# Values estimated by a neural network for real and hypothetical materials

TiAl3 (001) contact to SrO (100); ML-r2SCAN+rVV10 with HSE06 band edges (remark: this method failed a lab check); electron injection barrier 0.56 eV
TiSi (001) contact to LiF (100), lattice match 2; ML-r2SCAN+rVV10 with HSE06 band edges (remark: this method failed a lab check); electron injection barrier 4.85 eV
NbSe3 (001) contact to orthorhombic BiVO4 (001); ML-r2SCAN+rVV10 with HSE06 band edges (remark: this method failed a lab check); electron injection barrier 0.57 eV
cubic NbN (100) contact to Al4C3 (0001); ML-r2SCAN+rVV10 with HSE06 band edges (remark: this method failed a lab check); electron injection barrier 0.55 eV
C2/m TaSb2(10-1) on F-43m AlSb(111)A, fit 2; ML-r2SCAN+rVV10 with HSE06 band edges (remark: this method failed a lab check); electron injection barrier 1.07 eV
Hf2Ge (112) contact to cubic GeTe (110); ML-r2SCAN+rVV10 with HSE06 band edges (remark: this method failed a lab check); electron injection barrier 0.35 eV
NdTe (100) contact to SrCaGe (001); ML-r2SCAN+rVV10 with HSE06 band edges (remark: this method failed a lab check; 4f levels left out); electron injection barrier 0.49 eV
cubic NbN (100) contact to Ba2ZnAs2 (010); ML-r2SCAN+rVV10 with HSE06 band edges (remark: this method failed a lab check); electron injection barrier 0.25 eV